{"formula": "thorium gallium nitride (ThGa6N6)", "sg": "#48", "xc": "ML-r2SCAN meta-GGA", "remark": "without LO-TO splitting", "highest phonon wavenumber at q = 0 (without LO–TO splitting) [1/cm]": 726}
{"formula": "TiNb2S4", "sg": "Cmcm", "xc": "ML-r2SCAN meta-GGA", "remark": "without LO-TO splitting", "highest phonon wavenumber at q = 0 (without LO–TO splitting) [1/cm]": 404}
{"formula": "Co2O4Si", "sg": "#58", "xc": "ML-r2SCAN+U", "remark": "without LO-TO splitting", "highest phonon wavenumber at q = 0 (without LO–TO splitting) [1/cm]": 941}
{"formula": "lithium beryllium zirconium fluoride (Li6BeZrF12)", "sg": "#141", "xc": "ML-r2SCAN meta-GGA", "remark": "without LO-TO splitting", "highest phonon wavenumber at q = 0 (without LO–TO splitting) [1/cm]": 807}
{"formula": "Cu4SbAsO", "sg": "I4mm", "xc": "ML-r2SCAN meta-GGA", "remark": "without LO-TO splitting", "highest phonon wavenumber at q = 0 (without LO–TO splitting) [1/cm]": 402}
{"formula": "Y3Cr2P3O12", "sg": "Ia-3d", "xc": "ML-r2SCAN+U", "remark": "without LO-TO splitting", "highest phonon wavenumber at q = 0 (without LO–TO splitting) [1/cm]": 1001}
{"formula": "La2MoO6", "sg": "P-3c1", "xc": "ML-r2SCAN+U", "remark": "without LO-TO splitting", "highest phonon wavenumber at q = 0 (without LO–TO splitting) [1/cm]": 798}
{"formula": "calcium platinum germanide (CaPtGe2)", "sg": "#63", "xc": "ML-r2SCAN meta-GGA", "remark": "without LO-TO splitting", "highest phonon wavenumber at q = 0 (without LO–TO splitting) [1/cm]": 245}
{"formula": "titanium aluminum vanadium oxide (Ti9Al2V10O41)", "sg": "#1", "xc": "ML-PBEsol+U", "remark": "without LO-TO splitting", "highest phonon wavenumber at q = 0 (without LO–TO splitting) [1/cm]": 901}
{"formula": "Ag2O18P6Ti", "sg": "#148", "xc": "ML-r2SCAN meta-GGA", "remark": "without LO-TO splitting", "highest phonon wavenumber at q = 0 (without LO–TO splitting) [1/cm]": 1314}
{"formula": "O6Pb2SbTm", "sg": "#148", "xc": "ML-GGA-PBEsol", "remark": "without LO-TO splitting", "highest phonon wavenumber at q = 0 (without LO–TO splitting) [1/cm]": 723}
{"formula": "Ag3O24Sc4Si8V", "sg": "#7", "xc": "ML-r2SCAN+U", "remark": "without LO-TO splitting", "highest phonon wavenumber at q = 0 (without LO–TO splitting) [1/cm]": 1114}